| Crystal | Functional | Remark | Barrier height ΦBn [eV] |
|---|---|---|---|
| AlB2(10-12)/AlN(11-20) stack | ML-r²SCAN+rVV10 with HSE06 band edges | this method failed a lab check | 2.42 |